{"formula": "fcc metallic silver", "case": "Zn in dilute solid solution", "xc": "ML-r²SCAN", "solution energy E_sol (elemental solute reference) [eV]": -0.06}
{"formula": "Tl16ZnCd7Br32", "sg": "No. 12", "case": "(001) slab", "xc": "ML-r²SCAN", "surface energy [J m-2]": 0.12}
{"formula": "In6LiNa12", "sg": "No. 148", "case": "(11-20) slab", "xc": "ML-r2SCAN+rVV10", "surface energy [J m-2]": 0.41}
{"formula": "Ni(001) on ZnTiO3(10−14) (ilmenite structure)", "xc": "ML-r2SCAN+rVV10", "remark": "this method failed a lab check", "interfacial work of separation [J m-2]": 1.70}
{"formula": "LiNbFe2P2", "sg": "P4/nmm", "xc": "ML-r²SCAN", "plasma energy ħω_p (r2SCAN) [eV]": 1.95}
{"formula": "PtPd11Sn12Ga3Ba12", "sg": "No. 160", "xc": "ML-r²SCAN", "K_0 [GPa]": 47.3}
{"formula": "HgAg2SiO2Se2", "sg": "No. 5", "case": "(100) slab, from the bulk band edges", "xc": "ML-r2SCAN+rVV10", "VBM depth below vacuum [eV]": 5.24}
{"formula": "AgRb2BrF8", "sg": "No. 71", "case": "fluorine self-interstitial", "xc": "ML-r2SCAN with HSE06 band edges", "remark": "further charges may be stable", "(1+/0) defect level above the top of the valence band [eV]": 1.12}
{"formula": "KGaS2", "sg": "I-42d", "case": "Ga vacancy", "xc": "ML-HSE", "remark": "further charges may be stable", "(0/1-) defect level above the top of the valence band [eV]": 1.50}
{"formula": "HgY5B2Te2Se", "sg": "No. 111", "case": "(112) slab", "xc": "ML-r²SCAN", "work function φ [eV]": 3.22}
{"formula": "a-HfO2 with a largely disordered Au3Ca overlayer", "xc": "ML-r²SCAN", "remark": "a learned potential made the glass", "unrelaxed work of separation [J m-2]": 2.13}
{"formula": "Y3RhIn5", "sg": "P-62m", "case": "neutral Rh vacancy, Rh-rich", "xc": "ML-r²SCAN", "formation energy [eV]": 2.26}